Output of a DFT surrogate for real and hypothetical materials (not calculations)

With ML-r2SCAN+rVV10 with HSE06 band edges, we obtain for a film of Bi(0001) on Bi2O3(010) an electron barrier height of 1.4 eV.